Surrogate-model predictions (not simulated directly):

Q: What does ML-r²SCAN give for intermetallic La₂RuIr₃Ga₄ (P-4m2)?
A: The stiffness coefficient c12 is 106 GPa.

Q: What does ML-r2SCAN shifted to the HSE06 gap give for W₂Rb₂HAsO₁₀ (Pmm2)?
A: The ideal solar cell efficiency η (thickness L = 0.5 μm, direct absorption) is 0.0 %.